Machine-learning estimates for materials that may not exist (not calculations):

Within ML-DFT-r2SCAN, a dilute Mg solute in Pt [Fm-3m] is found to have a solution enthalpy referenced to the pure solute element of -2.61 eV. Within ML-DFT-r2SCAN, strontium dissolved at low concentration in fcc Al is found to have a solution enthalpy referenced to the pure solute element of 1.71 eV. Niobium dissolved at low concentration in Ba-I was studied in ML-DFT-r2SCAN, where its solution enthalpy referenced to the pure solute element equals 1.81 eV. Iron dissolved at low concentration in Bi-II was studied in ML-r²SCAN+rVV10, where its solution enthalpy referenced to the pure solute element equals 1.71 eV.